Surrogate-model predictions

* Zn(0001) on a ZrB₁₂(110) substrate: ML-predicted r2SCAN+rVV10 work per unit area to separate the interface into two free surfaces 2.27 J m⁻²
* Hf₃Ge(110) on a rhombohedral LaAlO₃(112̄0) substrate: ML-predicted r2SCAN+rVV10 (remark: this method failed a lab check: work of separation) work per unit area to separate the interface into two free surfaces 2.3 J m⁻²
* Bi₂GeTe₄(0001) on a B(101̄1) substrate: ML-predicted r2SCAN+rVV10 work per unit area to separate the interface into two free surfaces 1.63 J m⁻²
* I4/mcm CuAl2(211) on Cmcm LaRh(001): ML-predicted r2SCAN+rVV10 work per unit area to separate the interface into two free surfaces 2.7 J m⁻²
* PtTe₂(0001) on a ThNi₂(0001) substrate: ML-predicted r2SCAN+rVV10 work per unit area to separate the interface into two free surfaces 2.33 J m⁻²
* Pb(100) on an AlB2-type YSi₂(101̄1) substrate: ML-predicted r2SCAN+rVV10 work per unit area to separate the interface into two free surfaces 0.96 J m⁻²
* PrH₂(111) on a Nb(110) substrate: ML-predicted r2SCAN+rVV10 work per unit area to separate the interface into two free surfaces 2.35 J m⁻²
* NiSi₂(111)/Ce(001) interface: ML-predicted r2SCAN+rVV10 (remark: this method has passed no lab check, and failed one on pairs that react) reversible work per unit area to separate the interface into two free surfaces 3.21 J m⁻²
* LaGaO₃(120)/V(110) interface: ML-predicted r2SCAN+rVV10 (remark: this method failed a lab check: a work of adhesion's change between two substrates) reversible work per unit area to separate the interface into two free surfaces 2.76 J m⁻²
* TeO₂(101) on a LuNiSb(110) substrate: ML-predicted r2SCAN+rVV10 work per unit area to separate the interface into two free surfaces 1.75 J m⁻²
* Pnnm PtGe2(110) on Fm-3m Co2FeAl(100): ML-predicted r2SCAN+rVV10 work per unit area to separate the interface into two free surfaces 3.6 J m⁻²
* PdCoO₂(011̄5) on a Sn(100) substrate: ML-predicted r2SCAN+rVV10 work per unit area to separate the interface into two free surfaces 2.58 J m⁻²
* Cmcm YGe(010) on Cmce Ga(111): ML-predicted r2SCAN+rVV10 work per unit area to separate the interface into two free surfaces 1.98 J m⁻²
* P63/mmc Hf(10-11) on Pnma TiB(001): ML-predicted r2SCAN+rVV10 work per unit area to separate the interface into two free surfaces 5.36 J m⁻²
* cubic CsPbBr₃(110) on an AlO₂H(100) substrate: ML-predicted r2SCAN+rVV10 work per unit area to separate the interface into two free surfaces 0.36 J m⁻²
* ScSb(100) on a Li₂Se(110) substrate: ML-predicted r2SCAN+rVV10 (remark: this method failed a lab check: work of separation) work per unit area to separate the interface into two free surfaces 0.76 J m⁻²
* Pm-3m LuPd(110) on Pm-3m SmRh(100): ML-predicted r2SCAN+rVV10 work per unit area to separate the interface into two free surfaces 3.43 J m⁻²
* C2/m NbAs2(20-1) on Aem2 Bi2TeO5(100): ML-predicted r2SCAN+rVV10 (remark: this method failed a lab check: work of separation) work per unit area to separate the interface into two free surfaces 0.53 J m⁻²
* Mg(0001) on a KCuO₂(110) substrate: ML-predicted r2SCAN+rVV10 (remark: this method failed a lab check: work of separation) work per unit area to separate the interface into two free surfaces 2.51 J m⁻²
* Co₂AlSi₂(011̄1) on a Sn(100) substrate: ML-predicted r2SCAN+rVV10 work per unit area to separate the interface into two free surfaces 1.76 J m⁻²
* LaPd₃(111) on a Pd(100) substrate: ML-predicted r2SCAN+rVV10 work per unit area to separate the interface into two free surfaces 3.2 J m⁻²
* W₅Si₃(100) on a Zr₂Si(001) substrate: ML-predicted r2SCAN+rVV10 work per unit area to separate the interface into two free surfaces 3.62 J m⁻²
* IrGe₄(101̄1) on a CsBr(100) substrate: ML-predicted r2SCAN+rVV10 (remark: this method failed a lab check: work of separation) work per unit area to separate the interface into two free surfaces 0.27 J m⁻²
* RuO₂(110) on a ZnCl₂(010) substrate: ML-predicted r2SCAN+rVV10 (remark: this method failed a lab check: work of separation) work per unit area to separate the interface into two free surfaces 1.02 J m⁻²
* Nb₂C(100) on a NbAu₂(101̄1) substrate: ML-predicted r2SCAN+rVV10 work per unit area to separate the interface into two free surfaces 3.57 J m⁻²
* Pm-3m BaSnO3(100) on P-3m1 La2O2Se(01-11): ML-predicted r2SCAN+rVV10 work per unit area to separate the interface into two free surfaces 1.54 J m⁻²
* Pm-3m ErMg(110) on P42/mnm TiO2(110): ML-predicted r2SCAN+rVV10 (remark: this method failed a lab check: work of separation) work per unit area to separate the interface into two free surfaces 2.88 J m⁻²
* ScSb(100) on an orthorhombic SrZrO₃(010) substrate: ML-predicted r2SCAN+rVV10 (remark: this method failed a lab check: work of separation) work per unit area to separate the interface into two free surfaces 1.34 J m⁻²
* AlP(110) on a SrMnO₃(110) substrate: ML-predicted r2SCAN+rVV10 work per unit area to separate the interface into two free surfaces 1.88 J m⁻²
* ScPt₃(100) on a tetragonal YSi₂(001) substrate: ML-predicted r2SCAN+rVV10 work per unit area to separate the interface into two free surfaces 5.29 J m⁻²
* BaSnO₃(100) on a Ba₂NF(011̄2) substrate: ML-predicted r2SCAN+rVV10 work per unit area to separate the interface into two free surfaces 1.95 J m⁻²
* P4/mmm TaRu(101) on P63/mmc Ti2InN(0001): ML-predicted r2SCAN+rVV10 work per unit area to separate the interface into two free surfaces 4.79 J m⁻²